Estimates for ideal, clean interfaces

| Formula | Functional | Remark | Work of separation [J m-2] |
|---|---|---|---|
| Os(0001)–Y2Si2O7(111) interface | ML-r²SCAN+rVV10 | this method failed a lab check: a work of adhesion's change between two substrates | 0.95 |
| Pd(111)–brookite-type TiO2(110) interface | ML-r²SCAN+rVV10 | this method failed a lab check: a work of adhesion's change between two substrates | 1.02 |
| bcc K(110) on hcp Os(0001) | ML-r²SCAN+rVV10 | - | 1.35 |
| hcp Os(10-10) on tetragonal PtS(101) | ML-r²SCAN+rVV10 | this method failed a lab check: work of separation | 2.85 |